Neural-network predictions for possibly hypothetical materials

Crystal, Symmetry, Functional, Plasma frequency ωp [eV]
Ta2AlN, "P6_3/mmc, no. 194", ML-r2SCAN, 4.5